Compound  Space group  Theory  Remark  Result
La2CaSn2Sb2  I-4  ML-r2SCAN meta-GGA  -  resistivity ρ at 300 K 100 μΩ-cm
tetragonal Ba2Nb5O9 (001) contact on cubic SrTiO3 (110)  -  ML-r²SCAN+rVV10 with HSE06 band edges  this method failed a lab check  φBn 0.10 eV